{"formula": "Zn2Ta3Mg4La3N11", "sg": "Cmm2", "xc": "ML-r2SCAN", "bulk modulus [GPa]": 142}
{"formula": "Mg6Li6Te2S7", "sg": "P21/c", "xc": "ML-DD-RSH-CAM with spin-orbit coupling", "estimated band gap [eV]": 4.16}